Formula, Symmetry, System, Method, Remark, Result
SrCa12Ge2Ir, P21/m, -, ML-r2SCAN, -, shear modulus of elasticity 13.1 GPa
CaCoAs, P-62m, -, ML-r2SCAN, -, bulk modulus B 72 GPa
(110)-oriented CrO3 surface, P2_1/c, from the bulk band edges, ML-r2SCAN, -, ionisation energy 8.92 eV
Mo(110)/YAlO3(001), -, -, ML-r²SCAN+rVV10 with HSE06 band edges, -, n-type barrier height 3.03 eV
Zn, I4/mmm, dilute Pt solute, ML-r2SCAN, -, impurity solution energy relative to its pure element -1.03 eV
CuAu(101) on SiO2(0001) (quartz structure), -, -, ML-r²SCAN+rVV10 with HSE06 band edges, -, n-type barrier height 2.75 eV
Na13Nb3Co3NO19, C2/c, -, ML-r2SCAN, -, predicted energy gap 0.90 eV
a-ZrSrHfOx (Zr:Sr:Hf = 49:34:17), -, -, ML-r²SCAN+rVV10, a learned potential made the glass, Young's modulus of elasticity 99 GPa